Estimates, from a fitted model

For each compound: ML-estimated band gap [eV]; ML-estimated total thermal conductivity [W m⁻¹ K⁻¹]; ML-estimated formation enthalpy [eV/atom]; ML-estimated Debye θ [kelvins]
CuFeS4Ti 0.44, 1.62, -0.9, 349
NaBeP 2.08, 14.6, -0.57, 517
CrFeO4 1.16, 5.3, -1.7, 472
Bi2SI2O10.97N0.03 3.76, 0.84, -0.9, 228
barium aluminum niobate (Fm-3m) 3.86, 4.03, -3.3, 519
Tm(AgTe)3 0.56, 0.419, -0.61, 156
CoF4Zn 5.68, 3.07, -2.5, 419
Ga2SiSe 1.70, 7.1, -0.36, 324
Cr0.8Mg0.2SBr 1.44, 2.94, -1.1, 248
Zr0.88Nb1.12N3.03O0.12 1.58, 4.71, -1.4, 574
ZnW0.39Mo0.61O4 (P2/c) 3.17, 2.60, -2.0, 378
Ge1.59Bi1.94Te4.6Se0.4 0.29, 0.55, -0.21, 162
FeH6O6V3 1.96, 3.86, -1.5, 548
AgAsMgS3 2.20, 0.64, -0.64, 244
CeAsSe2O 0.83, 0.87, -1.7, 228
Ba3Se4 (I-43d) 1.71, 0.80, -2.0, 184
Ba3Sn0.64Bi2.36Se8 0.73, 0.427, -1.2, 183
Ag2S4TiV 1.08, 0.92, -0.8, 228
Zn0.94Hg0.06Se 2.22, 4.38, -0.8, 261
CuAl0.95In0.05S2 3.31, 3.09, -1.0, 373
K0.95Li0.05BO2 5.97, 2.04, -2.5, 354
Nb2Cd3O8 3.83, 2.42, -2.2, 342
KRhO2 (R-3m) 1.86, 7.6, -1.3, 444
Ba0.18Ga2Ni0.82O4 3.61, 3.60, -2.1, 514